Estimated by a model fitted to DFT

formula & space group & case & method & result \\
\hline
sinoite (Si2N2O) & - & Al-As pair (Al_{Si}–As_{N}) & surrogate HSE06 hybrid DFT & E_bind (p-type limit, E_F = E_v, positive if bound) 2.54 eV \\
alpha-GaN & - & Y-Ga pair (Y_{Ga}–Ga_{i}) & ML-predicted HSE06 hybrid DFT & E_bind (n-type limit, E_F = E_c, positive if bound) 0.54 eV \\
zinc-blende AlAs & F-43m, #216 & F-vacancy pair (F_{As}–V_{Al}) & ML-HSE06 hybrid DFT & E_bind (neutral pair from neutral constituents, positive if bound) 2.97 eV \\
wurtzite ZnO & P6_3mc, #186 & Zn-Zn pair (Zn_{i}–Zn_{i}) & surrogate HSE06 hybrid DFT & E_bind (E_F = E_v + E_g/2, positive if bound) -1.61 eV \\